Estimated by a model fitted to DFT

| crystal | space group | case | functional | binding energy (Fermi energy at the conduction band edge, energy cost of separating the pair) [eV] |
|---|---|---|---|---|
| 3C-SiC | F-43m | tantalum–oxygen complex (Ta_C–O_C) | estimated DFT-HSE06 | 1.38 |